bilayer P2Se3 was studied in ML-r2SCAN+rVV10 (remark: this method failed a lab check), where its work of separation equals 0.267 J/m².
Within ML-HSE06, the LiMg2Al2PTe4(010) surface (Cc) (from the bulk band edges) is found to have an ionization potential of 5.99 eV.
Within ML-r²SCAN, CoRh2Ir8 (C2/m) is found to have a plasma frequency of 4.50 eV.
Within ML-r²SCAN, a neutral Ba vacancy in Mg2BaWO6 (P21/c) (Ba-rich) is found to have a formation energy of 9.75 eV.
Within ML-r2SCAN+rVV10, In18.3B9.9Hf7.6Sn2.3O62 glass (remark: a learned potential made the glass) is found to have a formation energy of -2.41 eV/atom.
a KTaO3/NaSbO3 heterostructure, (001) orientation, at the in-plane lattice constant of KTa0.25Nb0.75S3 was studied in an ML model of a dielectric-dependent hybrid + spin-orbit coupling (remark: this method failed a lab check), where its hole barrier from the first layer into the second equals 0.44 eV.
the CsRb8Br(114) surface (I4/mmm) was studied in ML-r2SCAN+rVV10, where its work function equals 2.07 eV.
Within ML-r²SCAN, Zn2Mo3O8 (R-3m) is found to have a mean electron effective mass of 6.6 electron masses.
Within ML-r²SCAN, AgMn2InSe4 (I-42m) is found to have an electronic permittivity by r2SCAN of 6.64.
the Fe2Nb2O7(100) surface (C2/m) was studied in ML-r2SCAN+U+rVV10, where its surface energy equals 0.77 J/m².
Vacancy-mediated aluminum self-diffusion in ordered AlSb0.125P0.875 (F-43m) (ion charge: 3, path: the easiest) was studied in ML-HSE06 on a learned potential's paths, where its migration barrier equals 1.81 eV.
Within ML-r2SCAN+rVV10, non-crystalline (SnO2)0.824(Ga2O3)0.118(In2O3)0.059 (remark: a learned potential made the glass) is found to have a density of 6.43 g/cm³.
a rhombohedral PtCoO2(0001)/cubic Ge(111) Schottky contact was studied in ML-r2SCAN+rVV10 with HSE06 band edges (remark: this method failed a lab check), where its electron barrier equals 0.57 eV.
Within ML-r2SCAN+U and HSE06, La3Zr4CrO16 (C2/c) is found to have a static dielectric constant of 27.2.
amorphous Si68Al32 oxynitride with 39% N was studied in ML-r²SCAN (remark: a learned potential made the glass), where its estimated gap with tail states equals 3.62 eV.
LaBi4N3O15 (P-1) was studied in ML-r2SCAN+rVV10, without spin-orbit coupling, averaged at 300 K, over all directions, where its mean hole mass equals 5.1 mₑ.
The (110) surface of GeSe2 (Ibam) was studied in ML-r2SCAN+rVV10, where its ionization potential equals 6.03 eV.
Within an ML model of a dielectric-dependent hybrid + spin-orbit coupling, β-Al1.5In0.25Ga0.25O3/β-Al1.25Ga0.75O3 on β-Lu2O3(001) (remark: this method failed a lab check) is found to have an electron barrier from the first layer into the second of 0.23 eV.
Within ML-r²SCAN, PdZn on top of Al2O3 (remark: a learned potential made the glass; this method failed a lab check) is found to have an effective work function of 4.17 eV.
Within ML-HSE06, BaSrZn3Cl10 (Pm) is found to have an electronic permittivity of 2.83.
Within an ML model of a dielectric-dependent hybrid + spin-orbit coupling, a β-Al0.5In0.25Ga1.25O3/β-Al1.25In0.25Ga0.5O3 heterostructure, (010) orientation, at the in-plane lattice constant of β-Al0.5Ga1.5O3 (remark: this method failed a lab check) is found to have a hole barrier from the first layer into the second of 0.26 eV.
Within ML-r2SCAN with HSE06 band edges, a lithium vacancy in LiAsF6 (R-3) (remark: further charges may be stable) is found to have a transition level above valence band (0/-1) of 2.58 eV.
CaCuSiO4 (P63/mmc) (at 300 K) was studied in ML-r²SCAN, where its isotopically pure lattice thermal conductivity equals 6.1 W/(m K).
Fe2PdS4 (Fm-3c) was studied in ML-r2SCAN+rVV10, where its formation energy equals -0.43 eV per atom.